Estimated by a model fitted to DFT

With estimated HSE06, we obtain for substitutional indium on the hafnium sublattice paired with selenium in place of one oxygen atom in monoclinic HfO2 a fixed-charge binding energy (q = +1) of 1.02 eV.
Calculations on the B_C-Na_i pair in 3C-SiC with ML-estimated HSE06 yield a binding energy (positive if they attract) (B_C(-1) + Na_i(+1) → B_C–Na_i(0)) of 0.9 eV.
Calculations on an interstitial C atom immediately neighbouring one La atom in place of a host Al atom in sapphire (Al2O3) with ML-estimated HSE06 yield a binding energy of the neutral pair of 0.54 eV.
Calculations on the C_N-N_i complex in hexagonal GaN with ML-predicted HSE06 yield a fixed-charge binding energy (q = +2) of 3.02 eV.